Rough figures, taken from calculations and perturbed at random.

For C on O's site next to Ta on Zr's site in monoclinic ZrO2 (P21/c) (remark: the host may rearrange around C_O(+4)), the binding energy of the complex for C_{O}⁺⁴ + Ta_{Zr}⁺¹ -> (C_{O}–Ta_{Zr})⁺⁵ (positive if bound) expected from approximate r2SCAN is -0.28 eV.
[approximate r2SCAN] The binding energy of the complex for Si_{Ga}⁺¹ + V_{N}⁺³ -> (Si_{Ga}–V_{N})⁺⁴ (positive if bound) for Si on Ga's site next to a vacancy of N in wurtzite GaN (P63mc) (remark: Si_Ga–v_N(+4) may not be converged) is -1.18 eV.
In the case of a La–Ta defect pair (La_{Zr}–Ta_{Hf}) in monoclinic ordered Hf₀.₅Zr₀.₅O₂ (No. 7, alloy with ordered site occupancy) (remark: the host may rearrange around La_Zr–Ta_Hf(+2); the host may rearrange around La_Zr(+1)), the binding energy of the complex for La_{Zr}⁺¹ + Ta_{Hf}⁺¹ -> (La_{Zr}–Ta_{Hf})⁺² (positive if bound) from approximate PBE0 is about -0.17 eV.
Note on a vacancy of F next to a vacancy of F in CaF2 (Fm-3m): binding energy of the complex for V_{F}⁺¹ + V_{F}⁺¹ -> (V_{F}–V_{F})⁺² (positive if bound) with approximate r2SCAN is -1.12 eV.
Note that the approximate HSE06 binding energy of the complex for EF = Ev + Eg/2 (positive if bound) for a B–B defect pair (B_{C}–B_{C}) in 4H-SiC is -0.26 eV.
With approximate PBE0, the binding energy of the complex for V_{Hf}⁻⁴ + V_{O}⁺¹ -> (V_{Hf}–V_{O})⁻³ (positive if bound) for a hafnium–oxygen divacancy (V_{Hf}–V_{O}) in monoclinic HfO₂ (remark: v_Hf(-4) may not be converged) is 2.14 eV.
Here the binding energy of the complex for In_{Ga}⁰ + Gaᵢ⁺¹ -> (In_{Ga}–Gaᵢ)⁺¹ (positive if bound) for an In–Ga defect pair (In_{Ga}–Gaᵢ) in beta-Ga₂O₃ is given by approximate PBE0 as about 0.21 eV.
This section concerns N on O's site next to P on Si's site in HfSiO4 (I41/amd), whose binding energy of the complex for N_{O}⁺¹ + P_{Si}⁺¹ -> (N_{O}–P_{Si})⁺² (positive if bound) in approximate PBE0 is 0.3 eV.
This section concerns a Ti–vacancy defect pair (Ti_{Hf}–V_{O}) in ferroelectric orthorhombic HfO₂, whose binding energy of the complex for Ti_{Hf}⁻¹ + V_{O}⁺² -> (Ti_{Hf}–V_{O})⁺¹ (positive if bound) in approximate HSE06 is about 0.76 eV.
We report the approximate r2SCAN binding energy of the complex for S_{O}⁰ + Cuᵢ⁻¹ -> (S_{O}–Cuᵢ)⁻¹ (positive if bound) for a S–Cu defect pair (S_{O}–Cuᵢ) in m-HfO₂ (remark: a level of S_O–Cu_i may be missing) as about 0.8 eV.
